ML-r²SCAN+rVV10 gives amorphous Zn84Ga11In5 oxide (remark: a learned potential made the glass) a Young's modulus of 91 GPa.

ML-r2SCAN meta-GGA gives a-B14Bi4Co67Fe15 (remark: a learned potential made the glass; the modulus is about 15% above a fully relaxed glass's) a Young's modulus of 147 GPa.